Properties predicted by machine learning for materials that may not exist:

[ML-r2SCAN] Cr3Zn (space group Pm-3n): largest gap in the vibrational density of states (VDOS) = 7 cm⁻¹
[ML-r2SCAN+U] Mg₁₄CuNi₃MoO₂₁ (space group #166): largest gap in the vibrational density of states (VDOS) = 7 cm⁻¹